# Approximate values from a learned model for real and hypothetical materials

ML-r²SCAN run on SiO2/HfO2 (amorphous, oxide dipole layer with V/Ti = 50/50) (remark: a learned potential made the glass; this method failed a lab check; the HfO2 is largely crystalline) finished: ΔVth = -0.207 V